Rough figures, taken from calculations and perturbed at random.

At the approximate HSE06 level, the (+/0) thermodynamic transition level above the valence band edge for a pair made of interstitial O and a Te substitutional (O_i–Te_Si) in c-elemental silicon is about 1.1 eV.
The table lists the approximate HSE06 (0/−) thermodynamic transition level above the valence band edge for a pair made of a Si vacancy and Hf replacing Si (V_Si–Hf_Si) in beta-trisilicon tetranitride (remark: Hf_Si–v_Si(0) can rearrange into a lower defect; the host may rearrange around Hf_Si–v_Si(0); the host may rearrange around Hf_Si–v_Si(-1); Hf_Si–v_Si can rearrange into a lower defect) as 1.50 eV.
For a pair made of Sr replacing Hf and S replacing O (Sr_Hf–S_O) in monoclinic hafnium dioxide (remark: S_O–Sr_Hf(+4) may not be converged), approximate PBE0 gives the (4+/2+) thermodynamic transition level above the valence band edge as 1.60 eV.
The (+/0) thermodynamic transition level above the valence band edge obtained with approximate r2SCAN for W on Hf's site next to Y on Hf's site in HfZrO4 (Pc, an ordered alloy) is 2.62 eV.
Within approximate HSE06, the (−/2−) thermodynamic transition level above the valence band edge for a pair made of Mg replacing Si and B replacing Si (Mg_Si–B_Si) in 4H-carborundum (remark: B_Si–Mg_Si can rearrange into a lower defect) comes to 0.6 eV.
Within the approximate HSE06 approximation, the (+/0) thermodynamic transition level above the valence band edge for C on O's site next to Ca on Ga's site in beta-Ga2O3 (C2/m) (remark: the host may rearrange around C_O–Ca_Ga(+1)) takes the value 3.05 eV.
Q: What is the approximate HSE06 (2+/+) thermodynamic transition level above the valence band edge for Mg on Si's site next to a vacancy of O in α-quartz SiO2 (P3221) (remark: the host may rearrange around Mg_Si–v_O(+2); a lower state of Mg_Si–v_O(+2) may be missing; Mg_Si–v_O(+2) may not be converged)? A: about 0.6 eV.
Approximate r2SCAN puts the (−/3−) thermodynamic transition level above the valence band edge for a pair made of Sr replacing Hf and Sc replacing Hf (Sr_Hf–Sc_Hf) in hafnium dioxide (No. 29) at 1.3 eV.
With the approximate HSE06 functional, the (0/−) thermodynamic transition level above the valence band edge for a pair made of interstitial H and an O vacancy (H_i–V_O) in monoclinic zirconium oxide (No. 14) (remark: the atom fills the vacancy) works out to 4.98 eV.
Entry for a pair made of C replacing O and C replacing O (C_O–C_O) in monoclinic gallia (remark: C_O–C_O(+6) may not be converged; C_O–C_O(+4) may not be converged; the host may rearrange around C_O–C_O(+4); the host may rearrange around C_O–C_O(+6)): approximate HSE06 (6+/4+) thermodynamic transition level above the valence band edge = about 0.4 eV.
Note that the approximate PBE0 (+/0) thermodynamic transition level above the valence band edge for a pair made of Sc replacing Hf and F replacing O (Sc_Hf–F_O) in ordered Hf0.5Zr0.5O2 (No. 7, compositionally ordered alloy) is about 1.5 eV.
Within approximate HSE06, the (2+/0) thermodynamic transition level above the valence band edge for a pair made of a native O interstitial and a native O interstitial (O_i–O_i) in β-gallia (No. 12) comes to about 1.39 eV.
For the (0/−) thermodynamic transition level above the valence band edge for Lu on Hf's site next to Zr on Hf's site in monoclinic HfO2 (P21/c), the approximate HSE06 value is about 0.4 eV.
